Surrogate-model predictions

With ML-estimated DFT-HSE06, we obtain for Re replacing Mo next to Be replacing Mo in 2H-MoS2 (P63/mmc, No. 194) a binding energy for (Be_Mo-Re_Mo)^0 formed from Be_Mo^-1 + Re_Mo^+1 (positive means attraction) of 0.54 eV.